Estimates, from a fitted model

For each compound: ML-estimated shear modulus [gigapascals]; ML-estimated incompressibility [GPa]; ML-estimated highest optical phonon frequency [cm⁻¹]
CrGa3 62 93 298
TaNbB2O8 154 278 1071
ZnAgAs 29.1 75 197
Fe<sub>5</sub>Ni 68 146 305
C2/c BeSb2 36.3 57 442
TiCO4 34.1 55 1601
Ge<sub>0.16</sub>O<sub>7</sub>Si<sub>1.84</sub>Y<sub>2</sub> 67 162 1035
CoH<sub>5</sub>SeBrO<sub>5</sub> 13.8 28.4 2813